# Properties predicted by machine learning for known or invented materials

Within ML-r²SCAN, non-crystalline Al₀.₅₉Sc₀.₂₆Sr₀.₁₅O₁.₄₂₅ (remark: a learned potential made the glass) is found to have an estimated band gap (tail states included) of 4.14 eV.
Within ML-HSE, non-crystalline Ga₀.₀₇As₀.₃₁Te₀.₆₂ (remark: a learned potential made the glass) is found to have an estimated electronic band gap ignoring tail states of 1.31 eV.
Within ML-HSE, non-crystalline Ga₀.₆₇Ti₀.₁₉Al₀.₁₄O₁.₅₉₅ (remark: a learned potential made the glass) is found to have an estimated band gap (tail states included) of 4.38 eV.
non-crystalline Si₀.₇₁Ti₀.₁₄Al₀.₁₁Mg₀.₀₄O₁.₉₀₅ was studied in ML-HSE (remark: a learned potential made the glass), where its estimated band gap (tail states included) equals 4.62 eV.
Within ML-r2SCAN+D3, non-crystalline Si₀.₀₉As₀.₁₄Sb₀.₂S₀.₅₇ (remark: a learned potential made the glass) is found to have an estimated electronic band gap ignoring tail states of 2.03 eV.
amorphous Ge38Ga10S6Te46 was studied in ML-HSE (remark: a learned potential made the glass), where its estimated electronic band gap ignoring tail states equals 1.39 eV.
Within ML-r²SCAN, amorphous Y65Sr18Si17 oxide (remark: a learned potential made the glass) is found to have an estimated band gap (tail states included) of 4.05 eV.
Within ML-r²SCAN, amorphous As62Mg38 oxide (remark: a learned potential made the glass) is found to have an estimated band gap (tail states included) of 3.37 eV.